Properties predicted by machine learning for real and hypothetical materials

When RbSrBi6 (Fm-3m) is calculated with ML-HSE06, the estimated band gap is 0.0 eV.
When bilayer Ta2NiTe6 is calculated with ML-r2SCAN+rVV10 (remark: this method failed a lab check), the work of separation is 0.35 J/m².
When RuAl(110) on top of SrSnO3(001) is calculated with ML-r2SCAN+rVV10 (remark: this method failed a lab check), the work of separation is 2.3 J/m².
When amorphous Hf73N17Si10 oxide is calculated with ML-r2SCAN with HSE06's shift (remark: a learned potential made the glass; this method failed a lab check), the estimated Tauc gap is 4.6 eV.
When Nb on Mo's site in Sr2CaMoS6 (P21/c) (in the growth that favours it most) is calculated with ML-r2SCAN with HSE06 band edges (remark: further charges may be stable), the formation energy with Fermi level in mid gap is 0.7 eV.
When a-Si14.2Y11.3Al7.7Ti3.3O63.5 is calculated with ML-r2SCAN (remark: a learned potential made the glass), the formation energy is -3.3 eV/atom.
We ran ML-r2SCAN on CsLiPd2F6 (R3) and found that its hole mass is 9 m_e.
We ran ML-r2SCAN on Y2Ti2Ru3Rh (P-1) and found that its formation energy is -0.6 eV/atom.
We ran ML-HSE06 with spin–orbit coupling on the MgS/Hg0.0625Mg0.9375S heterojunction, (110) orientation, at the in-plane lattice constant of GaAs (remark: this method failed a lab check) and found that its electron barrier from the first layer into the second is -0.5 eV.
When Y3Sc3In2Sn4Se16 (C2/m) is calculated with ML-HSE06 with spin–orbit coupling, the mean electron effective mass is 0.4 m_e.
When MoNbAl6 (P4/mmm) is calculated with ML-r2SCAN, from the Fermi surface, the mean plasma frequency is 2.2 eV.
We ran ML-r2SCAN on a-Te21.3Sn8.7Zn4.9O65 (remark: a learned potential made the glass) and found that its static dielectric constant is 17.
When hexagonal Lu10Te3C5S2 (P63/mmc) is calculated with ML-r2SCAN, the bulk modulus is 105 GPa.
When monoclinic MgNb2O6 (P21/c) is calculated with ML-r2SCAN, the static dielectric constant is 30.
When Sr2SnSb (Cmcm) is calculated with ML-r2SCAN+rVV10, the estimated band gap is 0.0 eV.
When a-AgSbTeSe (atomic ratio Ag:Sb:Te:Se = 34:15:31:20) is calculated with ML-r2SCAN with HSE06's shift (remark: a learned potential made the glass; this method failed a lab check), the estimated Tauc gap is 0.7 eV.
When a-Ta17.1Nb9.4La2.9O70.6 is calculated with ML-r2SCAN+rVV10 (remark: a learned potential made the glass), the density is 6.4 g/cm³.
When trigonal CsNaSbCl6 (P312) is calculated with ML-r2SCAN+rVV10, the hole mass is 22 m_e.
We ran ML-r2SCAN+rVV10 on a-GaGeTe (atomic ratio Ga:Ge:Te = 28:55:17) (remark: a learned potential made the glass) and found that its formation energy is 0.0 eV/atom.
We ran ML-HSE06 on the (10-14) rhombohedral SrSnF6 surface (R-3) (from the bulk band edges) and found that its ionization energy is 11.5 eV.
We ran ML-r2SCAN on a neutral vacancy on the iron sublattice in orthorhombic YPtFe2 (Immm) (Fe-rich) and found that its formation energy is 1.2 eV.
When monoclinic Th5Ga4Zn (P21) is calculated with ML-r2SCAN, the formation energy is -0.5 eV/atom.
When a-SiTeS (atomic ratio Si:Te:S = 4:41:55) is calculated with ML-r2SCAN+rVV10 (remark: a learned potential made the glass), the density is 3.9 g/cm³.
We ran ML-r2SCAN+U on the (001) orthorhombic CoIO4 surface (Cmcm) (from the bulk band edges) and found that its ionization energy is 6.1 eV.